The numbers that follow are not calculations or measurements: all are machine-learned estimates of what the specified method would give. Some random noise has been added.

[surrogate DFT (r2SCAN)] The dopant segregation energy for Bi substituting for Si in the interfacial region of Pt7Cu/SiGe(110) (remark: an idealized interface) is -1.5 eV.
The surrogate DFT (r2SCAN) bulk-to-interface transfer energy (dopant energy at the best interface site minus that in the semiconductor) for substitutional Be sitting between the IrSi film and the SiGe(100) surface (remark: an idealized interface) is -0.94 eV.
Question: For the Sc_i defect at the boundary between Si(110) and a film of Ni2Ge (remark: an idealized interface), what is the dopant segregation energy (best interface site relative to the semiconductor interior, negative if the interface is preferred) in surrogate DFT (r2SCAN)? Answer: -2.4 eV.
The surrogate DFT (r2SCAN) result for the best-site segregation energy (interface minus semiconductor interior) of C on a host lattice site at the interface that Si(100) forms with NbAu2 (relaxed from COD 1510446) (remark: an idealized interface) is -0.7 eV.
Q: What is the surrogate DFT (r2SCAN) interface segregation energy (referenced to the dopant inside the semiconductor, negative if the best interface site attracts it) for an interface between Mo3Si (A15) and Si(110) containing substitutional Bi on the Si site (remark: an idealized interface)? A: -1.1 eV.
When Zn on a host lattice site at the NiSi2/Si(110) interface (remark: an idealized interface) is treated with surrogate DFT (r2SCAN), the segregation energy (final minus initial energy as the dopant leaves the semiconductor interior for the best interface site) is -2.5 eV.
The table lists the surrogate DFT (r2SCAN) best-site segregation energy for the Al_i defect at the interface of SiGe(110) with an overlayer of ErS (remark: an idealized interface) as about -3.5 eV.
Going by surrogate DFT (r2SCAN), the bulk-to-interface transfer energy (dopant energy at the best interface site minus that in the semiconductor) for one W atom in an interstitial position at the interface that SiGe(100) forms with ScAl3 (remark: an idealized interface) should be -1.2 eV.
If you need the segregation energy per dopant atom for the N_Ge substitutional defect placed at the SiO2-on-Ge(100) interface (remark: an idealized interface; a learned potential made the glass), surrogate DFT (r2SCAN) gives -1.50 eV.
Next is Pd2Ge on Si(111) with the F interstitial at the interface (remark: an idealized interface), where surrogate DFT (r2SCAN) puts the interfacial segregation energy at 0.22 eV.
For an extra Zr atom between lattice sites at the RhGa/Si(111) interface (remark: an idealized interface), the segregation energy expected from surrogate DFT (r2SCAN) is about -2.8 eV.
Using surrogate DFT (r2SCAN), we find that the bulk-to-interface transfer energy (dopant energy at the best interface site minus that in the semiconductor) for an extra Co atom between lattice sites where CaGe meets Si(100) (remark: an idealized interface) is about -1.34 eV.
At the surrogate DFT (r2SCAN) level, the segregation energy (best interface site versus semiconductor bulk, negative values favour pile-up) for the B-on-Si substitution at the plane of contact between NiAs2 and Si(100) (remark: an idealized interface) is -0.33 eV.
For reference, the surrogate DFT (r2SCAN) solute segregation energy (energy with the dopant at its preferred interface site less that with it in the semiconductor) for interstitial Na where YGa2 (relaxed from COD 1523117) meets Si(100) (remark: an idealized interface) is about -1.36 eV.
For Cl at an interstitial site at the interface between Y and Si(100) (remark: an idealized interface), the surrogate DFT (r2SCAN) interfacial segregation energy is about -6.33 eV.
Within the surrogate DFT (r2SCAN) approximation, the interfacial segregation energy (energy at the preferred interface site, taking the semiconductor interior as zero) for one Hf atom in an interstitial position at the plane of contact between Ga2O3 and Ge(100) (remark: an idealized interface; a learned potential made the glass) takes the value -7.27 eV.
